Surrogate-model predictions for possibly hypothetical materials (not simulated directly).

formula, symmetry, theory, predicted energy band gap [eV]
MgCd3S4, #215, ML-DD-r²SCANH with spin-orbit coupling, 3.27
Rb2KAuO2, #56, ML-HSE, 3.24